However they are worded, all statements below give machine-learned estimates of the named method's results, not calculations or measurements. Some random noise has been added.

Turning to an interstitial S atom held at a monovacancy with two Sn substituted in its first shell in Ge (Fd-3m) (remark: all defects neutral), the ML-HSE06 incremental interstitial binding energy amounts to 2.7 eV.
The segregation energy (dopant energy at the best interface site minus that inside the semiconductor) obtained with ML-r2SCAN for interstitial Pd where Lu5Si3 meets Si(001) (remark: an idealized interface) is -2.4 eV.
Here the segregation energy (final minus initial energy as the dopant leaves the semiconductor interior for the best interface site) for an interface between Cr3Si and Si(001) containing an extra Ag atom between lattice sites (remark: an idealized interface) is given by ML-r2SCAN as -1.80 eV.
The ML-r2SCAN+rVV10 relaxed work of separation (cost per unit area of detaching the film, with the impurity on the more favourable face) for the Cu3Au(111)/rock salt-type MgO(001) interface with a sheet density of 2.3e14 C atoms per cm² (remark: this method failed a lab check: a work of adhesion's change between two substrates) is 0.6 J/m2.
Checked the ML-r2SCAN interface segregation energy for the Rh (fcc)/Si(001) interface with the Sb_Si substitutional defect (remark: an idealized interface) and got -0.8 eV.
Note on the nearest-neighbour configuration of substitutional N on the O site and a single Bi atom replacing O in La2O3 (P-3m1): complex binding energy (sum of the two neutral formation energies minus that of the neutral pair) with ML-HSE06 is 0.93 eV.
We report the ML-HSE06 interstitial trapping energy (energy before capture minus energy after, neutral charge states throughout) for the Cu_i defect attached to the vacancy-dopant cluster Se2V in Si (Fd-3m) as 2.8 eV.
The ML-HSE06 prediction for the binding energy (drop in energy from two distant neutral defects to one neutral pair) of a vacancy left by a missing Te atom adjacent to Si occupying one Te site in zinc-blende CdTe is 1.8 eV.
For reference, the ML-HSE06 binding energy of the added interstitial for the defect in germanium made by adding an extra Ta atom between lattice sites to the vacancy-dopant cluster Bi4V (remark: all defects neutral) is 1.0 eV.
The value we adopt for the ML-HSE06 binding energy (neutral pair relative to its separate neutral parts, positive if bound) of a single Bi atom replacing La next to one Si atom in place of a host O atom in La2O3 (P-3m1) is 3.9 eV.
The bulk-to-interface transfer energy (dopant energy at the best interface site minus that in the semiconductor) that ML-r2SCAN assigns to a substitutional As atom at the SiGe3(001) face beneath a layer of amorphous Y0.8Ta0.2O1.7 (remark: an idealized interface; a learned potential made the glass) is about -0.9 eV.
For a system consisting of Rh(001) on ZnGa2O4(001) (spinel structure) with 4.3 atoms/nm² of C between them (remark: this method failed a lab check: a work of adhesion's change between two substrates), the ML-r2SCAN+rVV10 work of separation (relaxed separated slabs minus the joined interface, per unit area, with the impurity on its preferred side) is about 0.9 J/m2.
Note on an extra Al atom between lattice sites at the interface of Hf3Si2 (U3Si2 type) on Ge(111) (remark: an idealized interface): segregation energy (minimum dopant energy over interface sites minus its energy within the semiconductor) with ML-r2SCAN is -2.9 eV.
In the case of Nb at a site normally held by Ge as a nearest neighbour of B on the Ge sublattice in SiGe, the defect-pair binding energy (all species neutral, positive for attraction) from ML-HSE06 is about 1.4 eV.
Modelling the Al_i defect held at a monovacancy with four Sb substituted in its first shell in germanium with ML-HSE06, one finds that the trap binding energy (last interstitial only, all species neutral, positive if trapped) is about 2.8 eV.
